Estimates for ideal, clean interfaces

We ran estimated r²SCAN+rVV10 on Sc(0001) on ThO2(111) (fluorite structure) (remark: this method failed a lab check: a work of adhesion's change between two substrates) and found that its reversible work per unit area to separate the interface into two free surfaces is 1.54 J m⁻². We ran estimated r²SCAN+rVV10 on a film of Im-3m W(100) on P4/nmm BiOBr(001) (remark: this method failed a lab check: work of separation) and found that its work per unit area to separate the interface into two free surfaces is 0.78 J m⁻². When a film of Fm-3m HfO2(111) on Immm CsS(101) is calculated with estimated r²SCAN+rVV10, the work per unit area to separate the interface into two free surfaces is 0.29 J m⁻². We ran estimated r²SCAN+rVV10 on a film of R-3m PdCoO2(01-12) on P4mm BaTiO3(110) (remark: this method failed a lab check: work of separation) and found that its work per unit area to separate the interface into two free surfaces is 0.98 J m⁻². When a film of Pnma SnS(100) on I-4 BAsO4(100) is calculated with estimated r²SCAN+rVV10, the work per unit area to separate the interface into two free surfaces is 0.29 J m⁻². We ran estimated r²SCAN+rVV10 on a film of P4_2/mnm IrO2(110) on Pm-3m CsHgF3(100) (remark: this method failed a lab check: work of separation) and found that its work per unit area to separate the interface into two free surfaces is 1.72 J m⁻². When a film of P-3m1 Ta2C(01-11) on F-43m TmNiSb(110) is calculated with estimated r²SCAN+rVV10 (remark: this method failed a lab check: work of separation), the work per unit area to separate the interface into two free surfaces is 2.69 J m⁻². When a film of P6_3/mmc MoS2(0001) on P6_3mc GaN(11-20) is calculated with estimated r²SCAN+rVV10, the work per unit area to separate the interface into two free surfaces is 0.34 J m⁻². We ran estimated r²SCAN+rVV10 on a film of R-3m Sb(0001) on R-3c CaCO3(0001) (remark: this method failed a lab check: work of separation) and found that its work per unit area to separate the interface into two free surfaces is 0.23 J m⁻². We ran estimated r²SCAN+rVV10 on Sr(111) on C(0001) (graphite structure) (remark: this method failed its lab check) and found that its reversible work per unit area to separate the interface into two free surfaces is 0.68 J m⁻². When a film of Immm Ti3B4(001) on P6_3/mmc MoS2(0001) is calculated with estimated r²SCAN+rVV10 (remark: this method failed a lab check: work of separation), the work per unit area to separate the interface into two free surfaces is 1.48 J m⁻². When a film of Fm-3m NaF(100) on Pnma SrSnO3(001) is calculated with estimated r²SCAN+rVV10, the work per unit area to separate the interface into two free surfaces is 0.64 J m⁻².